Surrogate-model predictions

{"compound": "monoclinic HfO2", "space_group": "P21/c", "system": "B on Hf's site next to Ba on Hf's site", "method": "ML-HSE06", "remark": "shallow levels aren't counted", "transition level above valence band (-1/-3) [eV]": 2.29}
{"compound": "diamond (carbon)", "system": "chlorine–vacancy pair", "method": "ML-predicted HSE06", "remark": "shallow levels aren't counted", "transition level above valence band (0/-1) [eV]": 3.4}
{"compound": "HfZrO4", "space_group": "Pc", "system": "Ca on Zr's site next to Te on O's site, an ordered alloy", "method": "surrogate HSE06", "remark": "shallow levels aren't counted", "transition level above valence band (+2/0) [eV]": 1.73}
{"compound": "silicon (Si)", "system": "defect pair of a nitrogen interstitial defect and a substitutional magnesium atom", "method": "ML-estimated HSE06", "remark": "shallow levels aren't counted", "transition level above valence band (0/-1) [eV]": 0.57}
{"compound": "IGZO (InGaZnO4)", "space_group": "#10", "system": "defect pair of a sulfur dopant on an oxygen site and an aluminum dopant on a zinc site, alloy with ordered site occupancy", "method": "estimated HSE06", "remark": "shallow levels aren't counted", "transition level above valence band (+5/+3) [eV]": 0.23}
{"compound": "wurtzite AlN", "space_group": "P63mc", "system": "Sn on Al's site next to Ti on Al's site", "method": "ML-predicted HSE06", "remark": "shallow levels aren't counted", "transition level above valence band (+2/+1) [eV]": 2.94}
{"compound": "cassiterite (tin dioxide)", "system": "defect pair of a copper interstitial defect and an arsenic dopant on a tin site", "method": "surrogate HSE06", "remark": "shallow levels aren't counted", "transition level above valence band (+3/+2) [eV]": 1.13}
{"compound": "hexagonal La2O3", "space_group": "P-3m1", "system": "C on O's site next to interstitial Cr", "method": "estimated HSE06", "remark": "shallow levels aren't counted", "transition level above valence band (+5/+4) [eV]": 2.38}
{"compound": "gallium nitride (GaN)", "system": "defect pair of a sulfur dopant on a nitrogen site and a niobium dopant on a gallium site", "method": "estimated HSE06", "remark": "shallow levels aren't counted", "transition level above valence band (+2/+1) [eV]": 1.89}
{"compound": "boron nitride (BN)", "space_group": "#216", "system": "defect pair of a hydrogen interstitial defect and a zirconium dopant on a boron site", "method": "ML-predicted HSE06", "remark": "shallow levels aren't counted", "transition level above valence band (+2/0) [eV]": 2.8}
{"compound": "sapphire (alumina)", "system": "defect pair of interstitial oxygen and a beryllium dopant on an aluminum site", "method": "estimated HSE06", "remark": "shallow levels aren't counted", "transition level above valence band (-1/-3) [eV]": 4.81}
{"compound": "CaF2", "space_group": "Fm-3m", "system": "As on Ca's site next to I on F's site", "method": "surrogate HSE06", "remark": "shallow levels aren't counted", "transition level above valence band (-3/-4) [eV]": 9.31}
{"compound": "4H-SiC", "space_group": "P63mc", "system": "Au on Si's site next to interstitial F", "method": "surrogate HSE06", "remark": "shallow levels aren't counted", "transition level above valence band (0/-1) [eV]": 1.38}
{"compound": "ceria (CeO2)", "space_group": "Fm-3m", "system": "interstitial Be next to interstitial N", "method": "ML-estimated HSE06", "remark": "shallow levels aren't counted", "transition level above valence band (+1/-1) [eV]": 3.31}
{"compound": "zinc oxide (ZnO)", "system": "defect pair of a zirconium dopant on a zinc site and a copper dopant on a zinc site", "method": "estimated HSE06", "remark": "shallow levels aren't counted", "transition level above valence band (+2/+1) [eV]": 1.85}
{"compound": "monoclinic zirconia", "system": "defect pair of a sodium dopant on a zirconium site and an indium dopant on a zirconium site", "method": "ML-estimated HSE06", "remark": "shallow levels aren't counted", "transition level above valence band (-2/-4) [eV]": 2.02}
{"compound": "α-tin monoxide", "space_group": "#129", "system": "defect pair of a fluorine interstitial defect and a strontium dopant on a tin site", "method": "ML-estimated HSE06", "remark": "shallow levels aren't counted", "transition level above valence band (0/-1) [eV]": 0.13}
{"compound": "beta-Si3N4", "space_group": "P63/m", "system": "Hf on Si's site next to Zn on Si's site", "method": "ML-HSE06", "remark": "shallow levels aren't counted", "transition level above valence band (0/-1) [eV]": 0.81}
{"compound": "zinc-blende ZnS", "space_group": "F-43m", "system": "interstitial Be next to interstitial Cr", "method": "surrogate HSE06", "remark": "shallow levels aren't counted", "transition level above valence band (+1/0) [eV]": 2.59}
{"compound": "magnesium oxide (MgO)", "system": "defect pair of a niobium dopant on a magnesium site and an indium dopant on a magnesium site", "method": "ML-estimated HSE06", "remark": "shallow levels aren't counted", "transition level above valence band (+3/+2) [eV]": 3.25}
{"compound": "β-gallium oxide", "system": "defect pair of a sulfur dopant on an oxygen site and an arsenic dopant on a gallium site", "method": "ML-HSE06", "remark": "shallow levels aren't counted", "transition level above valence band (+6/+4) [eV]": 0.72}
{"compound": "rhombohedral lanthanum aluminate", "space_group": "#167", "system": "defect pair of a zirconium dopant on an aluminum site and a silicon dopant on a lanthanum site", "method": "ML-predicted HSE06", "remark": "shallow levels aren't counted", "transition level above valence band (0/-2) [eV]": 5.25}
{"compound": "2H-WSe2", "space_group": "P63/mmc", "system": "Li on W's site next to O on Se's site", "method": "ML-predicted HSE06", "remark": "shallow levels aren't counted", "transition level above valence band (-1/-2) [eV]": 0.81}
{"compound": "2H-molybdenum disulfide", "space_group": "#194", "system": "defect pair of a titanium dopant on a molybdenum site and a lithium dopant on a molybdenum site", "method": "ML-predicted HSE06", "remark": "shallow levels aren't counted", "transition level above valence band (-2/-3) [eV]": 1.18}